Read every value below as a machine-learned estimate of what the stated method would give, not as a calculation or measurement. Some random noise has been added.

For the Zn_i defect as a nearest neighbour of one As atom in place of a host O atom in GeO2 (P42/mnm), the defect-pair binding energy (all species neutral, positive for attraction) expected from surrogate HSE06 is about 1.5 eV.
Question: For Cr at a site normally held by Al adjacent to the Ga_La substitutional defect in rhombohedral LaAlO3 (remark: all defects neutral), what is the pairwise binding energy in surrogate HSE06? Answer: 0.81 eV.
Checked the surrogate HSE06 pair binding energy for the nearest-neighbour configuration of the V_O defect and the Sc_Si substitutional defect in α-quartz SiO2 (remark: all defects neutral) and got 3.3 eV.
[surrogate HSE06] The binding energy (separated minus paired, all defects neutral) for Cd on the Si sublattice and the H_N substitutional defect in adjacent positions in the β-Si3N4 lattice is 4.08 eV.
Evaluating the pair dissociation energy (energy needed to split the neutral pair into isolated neutral defects) for the nearest-neighbour configuration of one F atom in an interstitial position and the Ti vacancy in anatase TiO2 with surrogate HSE06 gives 1.2 eV.
Method: surrogate HSE06; property: pair binding energy; structure: the Mo_i defect immediately neighbouring substitutional N on the O site in anatase TiO2 (remark: all defects neutral); value: 3.1 eV.
The table lists the surrogate HSE06 neutral-state binding energy for a complex of the Au interstitial and interstitial Mn at nearest-neighbour separation in InP (F-43m) as 1.35 eV.
Modelling a defect pair in CdTe with an interstitial vanadium atom next to the Ta_i defect with surrogate HSE06, one finds that the association energy (energy released on pairing, with all species neutral) is 2.6 eV.
In the case of Ti substituting for Mg and one Mn atom in an interstitial position in adjacent positions in the MgO lattice (remark: all defects neutral), the defect-pair binding energy from surrogate HSE06 is about 4.09 eV.
